Output of a DFT surrogate (not simulated directly):

1. ReGa2Ge in P42/mnm, temperature: 300: ML-DFT-r2SCAN mean lattice thermal conductivity with one isotope of each element at 300 K by the Boltzmann equation in r2SCAN 6.4 W/(m K)
2. Ba2Ca2Ni3HgO8 in P4/mmm, 300 K: ML-DFT-r2SCAN isotopically pure lattice thermal conductivity 3.5 W/(m K)
3. Ag2PdO3 in C2/m: ML-DFT-r2SCAN mean lattice thermal conductivity with one isotope of each element at 300 K by the Boltzmann equation in r2SCAN 3.3 W/(m K)
4. β-trimagnesium diantimonide, 300 K: ML-DFT-r2SCAN isotopically pure lattice thermal conductivity 4.1 W/(m K)
5. Mg2Al2O5 in R-3m: ML-DFT-r2SCAN mean lattice thermal conductivity with one isotope of each element at 300 K by the Boltzmann equation in r2SCAN 27.4 W/(m K)
6. Sr2In2ThS7 in P21/m: ML-r2SCAN+rVV10 mean lattice thermal conductivity with one isotope of each element at 300 K by the Boltzmann equation in r2SCAN 1.45 W/(m K)
7. FeBi2S4 in P21, 300 K: ML-DFT-r2SCAN isotopically pure lattice thermal conductivity 0.87 W/(m K)
8. RbBS3 in P-1, at 300 K: ML-DFT-r2SCAN isotopically pure lattice thermal conductivity 0.85 W/(m K)
9. BaAs2O6 in Pbam, at 300 K: ML-DFT-r2SCAN isotopically pure lattice thermal conductivity 6.7 W/(m K)
10. CaPdAs2O7 in C2/c, at 300 K: ML-DFT-r2SCAN isotopically pure lattice thermal conductivity 2.60 W/(m K)
11. Ba5In4O4Se7 in Imm2, 300 K: ML-r2SCAN+rVV10 isotopically pure lattice thermal conductivity 1.36 W/(m K)
12. GaAl2P3 in Cc, 300 K: ML-DFT-r2SCAN isotopically pure lattice thermal conductivity 39 W/(m K)